Compound	Space group	Case	Theory	Remark	ΔH_f of the defect at E_F = E_VBM + E_g/2 in its most favorable growth limit [eV]
cinnabar-type HgTe	-	point defect Cu_Te	an ML model of the study of a defect (r2SCAN+rVV10, against HSE06's band edges)	further charges may be stable	1.30
Be2STe	Pmc21	interstitial Ge	an ML model of the study of a defect (r2SCAN+rVV10, against HSE06's band edges)	further charges may be stable	3.97